ML-HSE06 with spin-orbit coupling where it matters, over all directions gives S8 Se8 Si2 W5 [#164] a CBM effective mass of 0.45 m_0.